The following values are all machine-learning estimates of the named functional's results, rather than calculations or measurements. Some random noise has been added.

The binding energy that ML-predicted HSE06 assigns to interstitial B directly beside the Cd-on-Sc substitution in bixbyite Sc2O3 (remark: all defects neutral) is 5.3 eV.
For the relaxed work of adhesion of an interface holding B at an areal density of 3.7 nm^-2 between RuAl(110) and rock salt-type NaCl(110) (remark: this method failed a lab check: a work of adhesion's change between two substrates), ML-predicted r2SCAN+rVV10 yields 0.5 J/m².
Density functional theory with ML-predicted HSE06 puts the total cluster binding energy for a vacant site bordered by one As and two Si in substitutional positions in Ge (Fd-3m) (remark: all defects neutral) at 1.3 eV.
Going by ML-predicted HSE06, the binding energy of the added interstitial for the defect in Ge (Fd-3m) made by adding interstitial Nb to a monovacancy with two Si substituted in its first shell (remark: all defects neutral) should be 3.66 eV.
Note that the ML-predicted HSE06 pair binding energy for the Pd-on-Cu substitution directly beside an extra Zr atom between lattice sites in Cu2O (remark: all defects neutral) is 1.5 eV.
Question: For the Ir(111)/VN(001) (rock salt structure) junction incorporating O at a coverage of 0.57 ML (remark: not checked against measurements), what is the work of separation in ML-predicted r2SCAN? Answer: about 0.61 J/m2.
For Sn(100) on tugarinovite-type MoO2(-101) with 5.5 atoms/nm² of H where the two meet (remark: this method has passed no lab check, and failed one on pairs that react), the work of adhesion (energy per area to part the interface into relaxed surfaces, leaving the impurity where the energy is lower) at the ML-predicted r2SCAN+rVV10 level of theory is about 0.2 J/m2.
This section concerns Cu at an interstitial site at the Ge(001) face beneath a layer of YPb3 (remark: an idealized interface), whose dopant segregation energy (positive if the dopant prefers the semiconductor interior to every interface site) in ML-predicted r2SCAN is -1.7 eV.
In the ML-predicted r2SCAN+rVV10 description of TiN(001)/Al2O3(0001) (corundum structure) with Mn at a dose of 3.1e14 cm^-2 between film and substrate (remark: this method failed a lab check: a work of adhesion's change between two substrates), the film-substrate work of separation (including relaxation, with the impurity remaining on the surface where it is more stable) is 1.7 J/m2.
For ZnTiO3(0001) (ilmenite structure) covered first with C at 3/4 monolayer coverage and then with Ir(111) (remark: this method failed a lab check: a work of adhesion's change between two substrates), ML-predicted r2SCAN+rVV10 gives the relaxed film-substrate work of separation as about 1.2 J/m².
The ML-predicted HSE06 value of the interstitial detachment energy (cost of moving the added interstitial far from the cluster, all species neutral) for a vacant site bordered by two Sn in substitutional positions in Si after capturing one Cu atom in an interstitial position is 2.49 eV.
Estimated capture energy (drop in energy on adding one neutral interstitial to the neutral cluster) for Ge containing interstitial Cl attached to the vacancy-dopant cluster N4V (ML-predicted HSE06): about 3.3 eV.
For the nearest-neighbour configuration of a single Zr atom replacing Si and a single Br atom replacing Si in SiGe, the neutral binding energy (referenced to the two isolated neutral defects, positive if pairing is favoured) expected from ML-predicted HSE06 is about 1.2 eV.
Next is a pair of adjacent defects in SnO2 (P42/mnm) comprising interstitial Ti and interstitial Co, where ML-predicted HSE06 puts the neutral-state binding energy at 0.07 eV.
Based on ML-predicted r2SCAN+rVV10, the relaxed work of separation for the Ag(001)/delafossite-type PdCoO2(01-12) interface with 12.8 atoms of C per square nanometre (remark: this method has passed no lab check, and failed one on pairs that react) is estimated at 0.9 J/m2.
